{"formula": "orthorhombic TlCaCl3", "sg": "Cmcm", "xc": "ML-HSEsol", "heat of formation [eV per atom]": -2.08}
{"formula": "orthorhombic AuCuLa", "sg": "Pnma", "xc": "ML-DFT (r2SCAN)", "heat of formation [eV per atom]": -0.57}
{"formula": "monoclinic BiLaO2", "sg": "P21/m", "xc": "ML-DFT (r2SCAN)", "heat of formation [eV per atom]": -2.57}
{"formula": "Zr2VN4", "sg": "C2/m", "xc": "ML-DFT (r2SCAN)", "heat of formation [eV per atom]": -1.49}
{"formula": "monoclinic Ac3CsGeTe3", "sg": "Cc", "xc": "ML-r2SCAN+rVV10", "heat of formation [eV per atom]": -1.54}
{"formula": "monoclinic Fe2Ga2PbO7", "sg": "C2/c", "xc": "ML-DFT (r2SCAN)", "heat of formation [eV per atom]": -1.75}
{"formula": "orthorhombic Al4FeNi2B2", "sg": "Pmmn", "xc": "ML-DFT (r2SCAN)", "heat of formation [eV per atom]": -0.37}
{"formula": "rhombohedral Cu2Cr2O5", "sg": "R-3m", "xc": "ML-r2SCAN+U", "heat of formation [eV per atom]": -1.61}